Machine-learning estimates, not calculations

Q: What does ML-predicted HSE06 give for Ti in place of one Si atom beside Bi replacing a Si atom in 4H-SiC (space group P63mc) (remark: shallow levels aren't counted)?
A: The E_C − ε(+1/-1) is 0.81 eV.

Task: estimate the surrogate HSE06 result for the 1NN complex of the V_O defect with B substituting for Hf in monoclinic HfO2.
Answer: binding energy (positive if they attract) (B_Hf(-2) + v_O(-1) → B_Hf–v_O(-3)) 0.91 eV

Q: What does ML-estimated r2SCAN give for As substituting Zr and migrating via a Zr vacancy in the -3 charge state in monoclinic ZrO2?
A: The diffusion barrier is 3.42 eV.

Task: estimate the ML-estimated HSE06 result for carbon in place of one oxygen atom next to sulfur at an oxygen site in bixbyite In2O3.
Answer: equilibrium binding energy at the conduction band's bottom 0.86 eV

Q: What does estimated HSE06 give for arsenic substituting for nitrogen paired with hafnium at a gallium site in alpha-GaN (remark: shallow levels aren't counted)?
A: The depth of the +2/+1 level below the CBM is 3.16 eV.

Q: What does estimated HSE06 give for Ti occupying one Si site and Fe at a site normally held by Si side by side in β-Si3N4?
A: The pair binding energy for a Fermi level at mid-gap is 0.18 eV.

Q: What does surrogate HSE06 give for a complex of F replacing an O atom and Fe at a Zn site in wurtzite ZnO (remark: shallow levels aren't counted)?
A: The thermodynamic charge transition level (+2/+1) from the valence band is 1.02 eV.

Task: estimate the estimated HSE06 result for the Cl_As substitutional defect and I occupying one As site side by side in B3 AlAs.
Answer: binding energy, neutral complex from neutral partners 0.63 eV

Task: estimate the estimated HSE06 result for a nearest-neighbor pair of W in place of one Ga atom and C substituting for O in monoclinic Ga2O3.
Answer: stabilization energy of the pair in C_O(+4) + W_Ga(+2) → C_O–W_Ga(+6) -2.32 eV

Q: What does estimated HSE06 give for Be on Al's site next to N on O's site in α-Al2O3 (space group R-3c) (remark: shallow levels aren't counted)?
A: The transition level above valence band (-1/-2) is 3.9 eV.

Q: What does surrogate HSE06 give for a complex of a F interstitial and an extra, interstitial K atom in diamond cubic Si (space group Fd-3m) (remark: shallow levels aren't counted)?
A: The +2/0 thermodynamic level (from VBM) is 0.34 eV.

Task: estimate the ML-HSE06 result for a P_Ti substitution next to yttrium replacing a titanium atom in anatase TiO2.
Answer: binding energy of the 0 complex 0.35 eV

Q: What does ML-HSE06 give for Mn on Ga moving with a neighbouring V_Ga with charge +1 in GaAs (space group F-43m) (zinc-blende)?
A: The migration barrier is 2.27 eV.

Q: What does ML-HSE06 give for Sn on Mo's site next to interstitial Ni in 2H-MoS2 (space group P63/mmc) (remark: shallow levels aren't counted)?
A: The thermodynamic charge transition level (0/-1) from the valence band is 0.32 eV.

Task: estimate the ML-HSE06 result for migration of interstitial Hf in BeO (space group P63mc) (wurtzite, charge +4).
Answer: diffusion barrier 2.7 eV

Task: estimate the surrogate HSE06 result for a Cd_B substitution next to a Mn_i interstitial in BN (space group F-43m).
Answer: binding energy at E_F = the valence band's top 1.7 eV

Task: estimate the ML-HSE06 result for Y on the Al site beside S on the N site in wurtzite AlN (space group P63mc).
Answer: binding energy when E_F lies at mid-gap -0.08 eV

Q: What does estimated r2SCAN give for Sn_i, q = +4 in orthorhombic YF3?
A: The diffusion barrier is 2.19 eV.

Q: What does ML-estimated HSE06 give for a Ca vacancy beside a S atom occupying a F site in fluorite CaF2 (remark: shallow levels aren't counted)?
A: The ε(+2/+1) measured down from the conduction band edge is 7.3 eV.